* c-BN (110)/Sc₃RuC₄ interface: ML-r2SCAN interfacial energy 2.4 J/m²
* Rb₂La₂CeS₆ [C2/m, no. 12]: ML-r2SCAN+rVV10 hole effective mass 2.5 m₀
* anti-Ruddlesden-Popper Ca₄P₂O (001)/tetragonal NiSi₃P₄ (100) heterojunction: ML-r2SCAN+rVV10 with HSE06 band edges valence band offset ΔEv (positive if lower in NiSi₃P₄) -0.5 eV
* Cu3BeO4 [I-42m]: ML-r2SCAN static εr 12
* BaMgSn2Se6 [P-1]: ML-G0W0 with spin-orbit coupling estimated band-gap energy 2.2 eV
* Mg₆Cd₅Cu₄Te₁₅ [P2₁/c, no. 14]: ML-r2SCAN static εr 11
* Ca₃Ac₄LaFe₄Ni₁₂ [Cm, no. 8]: ML-r2SCAN rigidity modulus 28 GPa
* ordered Rb₆Ta₀.₅Nb₀.₅Pb₂O₉ [I-4m2, no. 119]: ML-r2SCANh static εr 12
* Hf₆ZrIn [Pbam, no. 55]: ML-r2SCAN ωp 2.8 eV
* BaAu₂GeS₄ [I222, no. 23], Ba-on-Ge antisite defect, growth conditions giving the lowest defect formation energy: ML-r2SCAN+rVV10 with HSE06 band edges (remark: further charges may be stable) E_form (EF at midgap) 2.8 eV
* EuCr₂(P₂O₇)₂ [P-1, no. 2]: ML-r2SCAN+U ωp 0.3 eV
* Tb₂Sb₂IrRuO₂ [P4mm, no. 99]: ML-r2SCAN bulk modulus B0 114 GPa
* Sc(0001) on SnO2(101) (rutile structure): ML-r2SCAN+rVV10 (remark: this method failed a lab check) W_sep 5.3 J/m²
* Ti2V4O13 [C2/m], (100) surface, from the bulk band edges: ML-r2SCAN ionisation energy 6.3 eV
* Ag2ZnGeSe4 [I-42m], Li on Zn's site: ML-HSE06 (remark: further charges may be stable) (1−/0) defect level above the top of the valence band 0.1 eV
* RbAl2Se2 [Cm]: ML-vdW-DF3-opt2 estimated band-gap energy 0.5 eV